Machine-learning estimates, not calculations

ML-HSE06 predicts that one Mn atom in place of a host Hf atom adjacent to Li at an interstitial site in o-HfO2 (Pca21) has a binding energy for Mn_Hf(-1) + Li_i(+1) → Mn_Hf–Li_i(0) of 0.64 eV.